Estimated by a model fitted to DFT

We ran ML-estimated r2SCAN+rVV10 on P-6m2 WN(10-10) on Pnma IrGe(001) and found that its ideal work of separation is 1.47 J/m2.
We ran ML-estimated r2SCAN+rVV10 on the LiGaO2 (010)–Ba (110) interface (remark: this method failed a lab check: a work of adhesion's change between two substrates) and found that its ideal work of separation is 1.68 J/m2.
We ran ML-estimated r2SCAN+rVV10 on rhombohedral Ti8C5 (01-12)/tetragonal Mo3B2 (100) and found that its ideal work of separation is 5.02 J/m2.
When cubic AlAs (100)/orthorhombic SrHfO3 (010) is calculated with ML-estimated r2SCAN+rVV10, the ideal work of separation is 1.87 J/m2.
We ran ML-estimated r2SCAN+rVV10 on cubic TbHg (111)/hexagonal Nb2GaC (0001) and found that its ideal work of separation is 3.22 J/m2.
We ran ML-estimated r2SCAN+rVV10 on rhombohedral Sb (0001)/hexagonal SrCuAs (0001) (remark: this method failed a lab check: work of separation) and found that its ideal work of separation is 0.78 J/m2.
We ran ML-estimated r2SCAN+rVV10 on Fm-3m Rh(111) on Fm-3m NaCl(100) (remark: this method failed a lab check: work of separation) and found that its ideal work of separation is 0.55 J/m2.
When rhombohedral NiTiO3 (0001)/trigonal SrGeTeO6 (0001) is calculated with ML-estimated r2SCAN+rVV10, the ideal work of separation is 1.57 J/m2.
We ran ML-estimated r2SCAN+rVV10 on hexagonal MoTe2 (0001)/trigonal Li2CeP2 (0001) and found that its ideal work of separation is 0.36 J/m2.
We ran ML-estimated r2SCAN+rVV10 on Pm-3n V3Ge(100) on Fm-3m Co(100) and found that its ideal work of separation is 4.82 J/m2.
When the rutile-type GeO2 (100)–Al (111) interface is calculated with ML-estimated r2SCAN+rVV10 (remark: this method failed a lab check: a work of adhesion's change between two substrates), the ideal work of separation is 1.49 J/m2.
We ran ML-estimated r2SCAN+rVV10 on cubic LaNi2 (100)/rhombohedral KLaO2 (10-14) (remark: this method failed a lab check: work of separation) and found that its ideal work of separation is 1.12 J/m2.
When Pnnm Pd2B(101) on P-6m2 WC(10-11) is calculated with ML-estimated r2SCAN+rVV10, the ideal work of separation is 3.68 J/m2.
When P-62m TaN(11-20) on P42/mnm NiF2(110) is calculated with ML-estimated r2SCAN+rVV10 (remark: this method failed a lab check: work of separation), the ideal work of separation is 0.58 J/m2.
When cubic Na2Te (111)/hexagonal PbI2 (0001) is calculated with ML-estimated r2SCAN+rVV10, the ideal work of separation is 0.16 J/m2.
We ran ML-estimated r2SCAN+rVV10 on Fm-3m DyH2(110) on F-43m BN(110) (remark: this method failed a lab check: work of separation) and found that its ideal work of separation is 1.7 J/m2.
We ran ML-estimated r2SCAN+rVV10 on cubic InSb (100)/tetragonal Ca4Sb2O (001) and found that its ideal work of separation is 0.7 J/m2.
We ran ML-estimated r2SCAN+rVV10 on P4/nmm BaHI(001) on P43212 Y2Ge2O7(001) and found that its ideal work of separation is 0.58 J/m2.
When cubic BaTe (100)/tetragonal Na2HgO2 (001) is calculated with ML-estimated r2SCAN+rVV10, the ideal work of separation is 0.49 J/m2.
When Fm-3m Co2MnSi(111) on Pbcn Mo2C(010) is calculated with ML-estimated r2SCAN+rVV10, the ideal work of separation is 4.79 J/m2.
When Pnma Pd3B(001) on Fm-3m Th(111) is calculated with ML-estimated r2SCAN+rVV10, the ideal work of separation is 3.59 J/m2.
We ran ML-estimated r2SCAN+rVV10 on tetragonal WB (112)/monoclinic ZrTe3 (001) and found that its ideal work of separation is 1.18 J/m2.
When hexagonal RhTe (10-10)/tetragonal Ir3Si (110) is calculated with ML-estimated r2SCAN+rVV10, the ideal work of separation is 2.59 J/m2.
When Pnma SrNbO3(010) on Fm-3m CaO(100) is calculated with ML-estimated r2SCAN+rVV10 (remark: this method failed a lab check: work of separation), the ideal work of separation is 1.21 J/m2.
We ran ML-estimated r2SCAN+rVV10 on orthorhombic Si2N2O (110)/orthorhombic Zn2PN3 (100) and found that its ideal work of separation is 2.7 J/m2.
We ran ML-estimated r2SCAN+rVV10 on the MgAl2O4 (001)–CuZn (110) interface (remark: this method failed a lab check: a work of adhesion's change between two substrates) and found that its ideal work of separation is 0.59 J/m2.
We ran ML-estimated r2SCAN+rVV10 on P6/mmm NbB2(0001) on Pm-3m Cu3Au(111) and found that its ideal work of separation is 3.98 J/m2.
When P63/mmc Ta2GaC(0001) on C2/m Nb6C5(11-1) is calculated with ML-estimated r2SCAN+rVV10, the ideal work of separation is 4.22 J/m2.
We ran ML-estimated r2SCAN+rVV10 on tetragonal RuO2 (101)/rhombohedral Ca2PI (0001) (remark: this method failed a lab check: work of separation) and found that its ideal work of separation is 0.38 J/m2.
We ran ML-estimated r2SCAN+rVV10 on monoclinic BaBiO3 (010)/orthorhombic In4Te3 (010) and found that its ideal work of separation is 0.57 J/m2.
When tetragonal FePd (001)/cubic CdS (100) is calculated with ML-estimated r2SCAN+rVV10 (remark: this method failed a lab check: work of separation), the ideal work of separation is 2.57 J/m2.
We ran ML-estimated r2SCAN+rVV10 on cubic Pd (111)/trigonal BaMg2Bi2 (10-11) (remark: this method failed a lab check: work of separation) and found that its ideal work of separation is 1.97 J/m2.